Estimates from a network trained on simulations (not first-principles results).

Within ML-r²SCAN+rVV10 with HSE06 band edges, an I4/mcm dinickel boride (211)/Ama2 Sr2GeSe4 (100) Schottky contact (remark: this method failed a lab check) is found to have an electron Schottky barrier of 0.79 eV.
Within ML-r²SCAN+rVV10 with HSE06 band edges, Pm-3m HoMg(100) on Fd-3m Ge(111) (remark: this method failed a lab check; 4f levels left out) is found to have an electron Schottky barrier of 0.44 eV.
Pm-3m YPd3(110) on C2/c Bi2Ti4O11(100) was studied in ML-r²SCAN+rVV10 with HSE06 band edges (remark: this method failed a lab check), where its electron Schottky barrier equals 0.43 eV.
a Fm-3m niobium nitride (100)/Cmce Ba2PdF6 (100) Schottky contact was studied in ML-r²SCAN+rVV10 with HSE06 band edges (remark: this method failed a lab check), where its electron Schottky barrier equals 1.11 eV.
Fd-3m LaRu2(100) on Fm-3m BaO(100) was studied in ML-r²SCAN+rVV10 with HSE06 band edges (remark: this method failed a lab check), where its electron Schottky barrier equals 0.24 eV.
I-43d Y2C3(110) on Fd-3m Gd2Ti2O7(110) was studied in ML-r²SCAN+rVV10 with HSE06 band edges (remark: this method failed a lab check; 4f levels left out), where its electron Schottky barrier equals 0.49 eV.
Within ML-r²SCAN+rVV10 with HSE06 band edges, a P6_3/mcm Zr5Ge3 (10-10)/Fm-3m strontium sulfide (100) Schottky contact (remark: this method failed a lab check) is found to have an electron Schottky barrier of 0.19 eV.
Within ML-r²SCAN+rVV10 with HSE06 band edges, a P4/mbm Ta3B2 (100)/Pnma SrCaGe (001) Schottky contact (remark: this method failed a lab check) is found to have an electron Schottky barrier of 0.46 eV.
a P6_3/mmc AuSn (0001)/P2/c gadolinium tantalate (001) Schottky contact was studied in ML-r²SCAN+rVV10 with HSE06 band edges (remark: this method failed a lab check; 4f levels left out), where its electron Schottky barrier equals 1.16 eV.
Within ML-r²SCAN+rVV10 with HSE06 band edges, a Cmcm scandium monogermanide (001)/Cmce LaOS (110) Schottky contact (remark: this method failed a lab check) is found to have an electron Schottky barrier of 1.29 eV.
I4/mcm W2B(001) on P213 RuSi(110) was studied in ML-r²SCAN+rVV10 with HSE06 band edges (remark: this method failed a lab check), where its electron Schottky barrier equals 0.39 eV.
a Pm-3m MgAg (110)/P4/nmm lanthanum copper oxysulfide (001) Schottky contact was studied in ML-r²SCAN+rVV10 with HSE06 band edges (remark: this method failed a lab check), where its electron Schottky barrier equals 1.75 eV.
Within ML-r²SCAN+rVV10 with HSE06 band edges, P63/mcm Zr5Ge3(10-10) on Cmce Ba2PdF6(100), fit 2 (remark: this method failed a lab check) is found to have an electron Schottky barrier of 1.04 eV.
an Im-3m tantalum (110)/I4/mmm strontium orthotitanate (001) Schottky contact was studied in ML-r²SCAN+rVV10 with HSE06 band edges (remark: this method failed a lab check), where its electron Schottky barrier equals -0.17 eV.
Within ML-r²SCAN+rVV10 with HSE06 band edges, a Pm-3m ZrRh3 (111)/P4_2/m La2Pd2O5 (110) Schottky contact (remark: this method failed a lab check) is found to have an electron Schottky barrier of 0.79 eV.
Within ML-r²SCAN+rVV10 with HSE06 band edges, an Im-3m tantalum (100)/Fm-3m rubidium iodide (100) Schottky contact (remark: this method failed a lab check) is found to have an electron Schottky barrier of 0.66 eV.
Within ML-r²SCAN+rVV10 with HSE06 band edges, a Pmmn TaNi3 (100)/P-3m1 CaMg2Bi2 (0001) Schottky contact (remark: this method failed a lab check) is found to have an electron Schottky barrier of 0.46 eV.
Within ML-r²SCAN+rVV10 with HSE06 band edges, Fm-3m Ac(110) on Cmcm InVO4(001) (remark: this method failed a lab check) is found to have an electron Schottky barrier of 0.66 eV.
Within ML-r²SCAN+rVV10 with HSE06 band edges, a Fm-3m copper (100)/Fm-3m lithium hydride (100) Schottky contact (remark: this method failed a lab check) is found to have an electron Schottky barrier of 1.09 eV.
Pa-3 PdSb2(100) on F-43m SiGe(110) was studied in ML-r²SCAN+rVV10 with HSE06 band edges (remark: this method failed a lab check), where its electron Schottky barrier equals 0.90 eV.
Within ML-r²SCAN+rVV10 with HSE06 band edges, Fm-3m LaSe(100) on Fm-3m BaO(100) (remark: this method failed a lab check) is found to have an electron Schottky barrier of -0.17 eV.
a Fm-3m gold (100)/I4/mmm Sr2ZnN2 (001) Schottky contact was studied in ML-r²SCAN+rVV10 with HSE06 band edges (remark: this method failed a lab check), where its electron Schottky barrier equals 1.23 eV.
Im-3m W(110) on Ia-3 Dy2O3(110) was studied in ML-r²SCAN+rVV10 with HSE06 band edges (remark: this method failed a lab check; 4f levels left out), where its electron Schottky barrier equals 1.50 eV.
a Fm-3m rhodium (100)/F-43m silicon carbide (110) Schottky contact was studied in ML-r²SCAN+rVV10 with HSE06 band edges (remark: this method failed a lab check), where its electron Schottky barrier equals 0.83 eV.